Estimates, from a fitted model

Columns: ML-estimated band-gap energy [eV]; ML-estimated volume per atom [Å³]; ML-estimated thermal conductivity κ [W/(m K)]
Zn<sub>0.96</sub>Be<sub>0.04</sub>O (No. 225): 3.67 10.69 8.1
Pb0.97Sr0.03SiO3: 4.19 14.96 1.93
Br<sub>2</sub>CdH<sub>8</sub>I<sub>2</sub>N<sub>2</sub>: 3.43 17.57 0.83
MgGe<sub>0.9</sub>Ti<sub>0.1</sub>N<sub>2</sub>: 3.90 11.88 13.7
SiCl<sub>1.6</sub>Br<sub>0.4</sub>: 3.57 29.1 2.47
Ag<sub>3</sub>Ga<sub>6</sub>S<sub>18</sub>Sr<sub>6</sub>Y: 2.84 23.2 0.73
RbCdLiS2: 2.95 24.1 1.67
K<sub>0.24</sub>Tl<sub>3.76</sub>PbSe<sub>3</sub>: 0.56 29.6 0.430
AgS<sub>3</sub>ScSr: 2.31 21.2 1.30
As<sub>3</sub>LaMg<sub>3</sub> (No. 194): 0.90 24.4 3.33
SrMnSeO6: 2.42 12.65 3.69
Sr6Ca4TeS3O21: 4.53 14.54 1.40
RbSe<sub>2</sub>Ta: 1.03 23.6 2.49
Cl<sub>9</sub>H<sub>3</sub>In<sub>2</sub>: 4.98 23.6 1.20
Cl<sub>4</sub>O<sub>2</sub>SeTl<sub>4</sub>: 2.84 26.3 0.400
MoRe<sub>0.01</sub>Se<sub>1.99</sub> (No. 194): 1.42 20.1 29.2
Ba<sub>0.99</sub>La<sub>0.01</sub>SnO<sub>3</sub>: 3.30 13.92 8.6
In<sub>2</sub>ZnTe<sub>1.31</sub>Se<sub>2.69</sub>: 1.72 28.9 1.76
Rb<sub>0.5</sub>Cs<sub>0.5</sub>YS<sub>2</sub>: 3.84 27.9 2.18
Ge<sub>0.9</sub>Si<sub>0.1</sub>Te: 0.69 27.3 1.31
BGeSe: 1.81 18.48 36.8
SnCl4 (Pa-3): 4.65 31.8 1.14
Cl<sub>2</sub>CoO<sub>6</sub> (No. 4): 4.65 14.12 2.21
AgCeGeS<sub>3</sub>: 1.91 22.3 0.86
Rb4Pd3Br8Cl6: 1.61 30.5 0.74
AgHgLiO<sub>2</sub> (No. 164): 2.19 14.41 1.93
Rb2TiO2: 1.44 20.7 1.70
EuMn<sub>2</sub>O<sub>6</sub>Sb: 2.15 12.02 3.50
P<sub>4</sub>Sc<sub>2</sub>Se<sub>16</sub>Sr<sub>3</sub>: 1.80 26.4 0.89
Sr<sub>3</sub>SiSb<sub>2</sub>Se<sub>7.36</sub>S<sub>0.64</sub>: 1.44 27.6 0.471
AlBr<sub>4</sub>Rb: 5.75 36.1 0.495
CuGa<sub>0.64</sub>Yb<sub>0.36</sub>S<sub>2</sub>: 2.04 19.50 1.82